Approximate values from a learned model for possibly hypothetical materials (not calculations).

With ML-r2SCAN meta-GGA, we obtain for Cd6In5 (space group Cmmm) a rms Fermi velocity of 11.7 ×10⁵ m/s.

Calculations on Hf2Ni2InBi (space group I-42d) with ML-HSE06 hybrid DFT yield an estimated band gap with spin-orbit coupling of 0.41 eV.

Calculations on Ca2Hf7O16 (space group R-3) with ML-r2SCAN meta-GGA yield a gap slope with pressure of 7 meV/GPa.

With ML-r2SCAN meta-GGA, we obtain for ZrPdAuPb (space group Pmmm) a hydrostatic bulk modulus of 120 GPa.